Surrogate-model predictions

| Compound | Functional | Remark | Work of separation [J m⁻²] |
|---|---|---|---|
| Pm-3m FeNi3(110) on P-3m1 Ac2O3(0001) | surrogate r2SCAN+rVV10 | this method failed a lab check: work of separation | 1.97 |